# Learned estimates of DFT results for possibly hypothetical materials

With ML-hybrid DFT (HSE06), we obtain for a substitutional Mg impurity at the Cu site in monoclinic In₂Cu₂Se₃S (space group C2) (remark: further charges may be stable) a (+1/0) charge transition level above the VBM of 0.88 eV.

With ML-r²SCAN with HSE06 band edges, we obtain for a vacancy on the As sublattice in monoclinic AlAgK₂SbAs (space group C2/m) (remark: further charges may be stable) a (+1/0) charge transition level above the VBM of 0.82 eV.

Calculations on Cd on Li's site in Li6Cd3Cu2Si5Ag4O20 (space group P31c) with ML-r²SCAN with HSE06 band edges (remark: further charges may be stable) yield a (+1/0) charge transition level above the VBM of 2.25 eV.

With ML-r²SCAN with HSE06 band edges, we obtain for a substitutional Au impurity at the Se site in orthorhombic ScLaSe₃ (space group Pnma) (remark: further charges may be stable) a (+1/0) charge transition level above the VBM of 0.86 eV.

With ML-r²SCAN+rVV10 with HSE06 band edges, we obtain for a substitutional Sn impurity at the Ga site in cubic GaIn₃As₄ (space group P-43m) (remark: further charges may be stable) a (+1/0) charge transition level above the VBM of 0.58 eV.

With ML-DD-RSH-CAM, we obtain for a vacancy on the H sublattice in orthorhombic TmHO (space group Pnma) (remark: further charges may be stable; 4f levels left out) a (+1/0) charge transition level above the VBM of 3.95 eV.

With ML-r²SCAN with HSE06 band edges, we obtain for Pm on Mg's site in MgNb2O6 (space group Pbcn) (remark: further charges may be stable; 4f levels left out) a (+1/0) charge transition level above the VBM of 4.33 eV.

Calculations on a substitutional Tb impurity at the Sn site in orthorhombic Sn₃TiO₈ (space group Immm) with ML-hybrid DFT (HSE06) (remark: further charges may be stable; 4f levels left out) yield a (+1/0) charge transition level above the VBM of 0.11 eV.

With ML-r²SCAN with HSE06 band edges, we obtain for a substitutional Nb impurity at the Hf site in cubic hafnium disulphide (HfS₂) (space group Fd-3m) (remark: further charges may be stable) a (+1/0) charge transition level above the VBM of 1.08 eV.

With ML-r²SCAN with HSE06 band edges, we obtain for a substitutional W impurity at the Ta site in triclinic CrTa₂O₈ (space group P1) (remark: further charges may be stable) a (+1/0) charge transition level above the VBM of 2.39 eV.

Calculations on a vacancy on the O sublattice in monoclinic magnesium metagermanate (MgGeO₃) (space group C2/m) with ML-hybrid DFT (HSE06) (remark: further charges may be stable) yield a (+1/0) charge transition level above the VBM of 2.37 eV.

Calculations on Na on Zn's site in NaYZn2Te4 (space group P-3m1) with ML-hybrid DFT (HSE06) (remark: further charges may be stable) yield a (+1/0) charge transition level above the VBM of 0.01 eV.

Calculations on a vacancy on the N sublattice in tetragonal TiCa₃BaN₄ (space group I4₁/a) with ML-r²SCAN with HSE06 band edges (remark: further charges may be stable) yield a (+1/0) charge transition level above the VBM of 2.40 eV.

Calculations on a vacancy on the P sublattice in orthorhombic MgSiAsP (space group I2₁2₁2₁) with ML-r²SCAN with HSE06 band edges (remark: further charges may be stable) yield a (+1/0) charge transition level above the VBM of 0.94 eV.

With ML-r²SCAN with HSE06 band edges, we obtain for a substitutional S impurity at the N site in orthorhombic Si₂CN₄ (space group Aea2) (remark: further charges may be stable) a (+1/0) charge transition level above the VBM of 2.72 eV.

Calculations on a substitutional I impurity at the Se site in orthorhombic PtGeSe (space group Pca2₁) with ML-hybrid DFT (HSE06) (remark: further charges may be stable) yield a (+1/0) charge transition level above the VBM of 0.84 eV.

With ML-r²SCAN with HSE06 band edges, we obtain for a N self-interstitial in hexagonal gallium(III) nitride (GaN) (space group P6₃mc) (remark: further charges may be stable) a (+1/0) charge transition level above the VBM of 2.04 eV.

With ML-hybrid DFT (HSE06), we obtain for F on B's site in Na2BF (space group P21/c) (remark: further charges may be stable) a (+1/0) charge transition level above the VBM of 0.80 eV.

With ML-r²SCAN with HSE06 band edges, we obtain for a substitutional Nb impurity at the Zr site in rhombohedral Zr₇Sr₁₆SiO₃₂ (space group R-3m) (remark: further charges may be stable) a (+1/0) charge transition level above the VBM of 4.02 eV.

Calculations on interstitial H in AgInSeS (space group Cc) with ML-r²SCAN+rVV10 with HSE06 band edges (remark: further charges may be stable) yield a (+1/0) charge transition level above the VBM of 1.20 eV.

With ML-hybrid DFT (HSE06), we obtain for Ge on Ga's site in In7GaO12 (space group C2/c) (remark: further charges may be stable) a (+1/0) charge transition level above the VBM of 2.68 eV.

With ML-r²SCAN with HSE06 band edges, we obtain for an O self-interstitial in orthorhombic SbCoO₄ (space group Pbcn) (remark: further charges may be stable) a (+1/0) charge transition level above the VBM of 1.36 eV.

Calculations on a vacancy on the N sublattice in chalcopyrite GaAlN₂ with ML-r²SCAN with HSE06 band edges (remark: further charges may be stable) yield a (+1/0) charge transition level above the VBM of 3.52 eV.

Calculations on the H interstitial in monoclinic In₂Ag₂TeSe₃ (space group C2) with ML-r²SCAN+rVV10 with HSE06 band edges (remark: further charges may be stable) yield a (+1/0) charge transition level above the VBM of 0.91 eV.

With ML-hybrid DFT (HSE06), we obtain for a Sn self-interstitial in tetragonal stannic oxide (SnO₂) (space group P4₂/nmc) (remark: further charges may be stable) a (+1/0) charge transition level above the VBM of 2.92 eV.

Calculations on a substitutional O impurity at the Zn site in orthorhombic zinc germanium dinitride (ZnGeN₂) (space group Pna2₁) with ML-r²SCAN with HSE06 band edges (remark: further charges may be stable) yield a (+1/0) charge transition level above the VBM of 1.36 eV.

Calculations on interstitial Sc in Sm5ScN6 (space group C2/m) with ML-r²SCAN with HSE06 band edges (remark: further charges may be stable; 4f levels left out) yield a (+1/0) charge transition level above the VBM of 0.78 eV.

Calculations on a substitutional Cr impurity at the Al site in monoclinic Al₂Sr₃As₄ (space group C2/c) with ML-r²SCAN+rVV10 with HSE06 band edges (remark: further charges may be stable) yield a (+1/0) charge transition level above the VBM of 0.29 eV.

Calculations on a S self-interstitial in monoclinic BiAs₃S₆ (space group Cm) with ML-hybrid DFT (HSE06) (remark: further charges may be stable) yield a (+1/0) charge transition level above the VBM of 0.49 eV.

With ML-r²SCAN with HSE06 band edges, we obtain for a substitutional Os impurity at the N site in orthorhombic CrSr₃N₃ (space group Cmcm) (remark: further charges may be stable) a (+1/0) charge transition level above the VBM of 0.61 eV.

With ML-r²SCAN+rVV10 with HSE06 band edges, we obtain for Br on Se's site in SrCa2Se3 (space group P-3m1) (remark: further charges may be stable) a (+1/0) charge transition level above the VBM of 2.94 eV.

With ML-hybrid DFT (HSE06), we obtain for a substitutional C impurity at the Mg site in orthorhombic calcium magnesium silicide (CaMgSi) (space group Pnma) (remark: further charges may be stable) a (+1/0) charge transition level above the VBM of 0.10 eV.